Q: What does ML-r2SCAN+rVV10 give for YSe in Fm3̄m?
A: The ε2^inter(1 eV) is 1.76.

Task: estimate the ML-r²SCAN result for Sc₄V₅Ru in P4/mmm.
Answer: bandwidth of hyperbolic dispersion 0.000 eV